ML estimates for known or invented materials (not calculations).

[ML-r2SCAN+rVV10 with HSE06 band edges] VS₄(111̄) (C2/c)/RbLaSe₂(101̄4) (R3̄m): valence offset (film less substrate) = -0.3 eV
[ML-r2SCAN+rVV10 with HSE06 band edges] CsAgO(110) (I4/m)/BaSnO₃(100) (Pm3̄m): valence offset (film less substrate) = 0.5 eV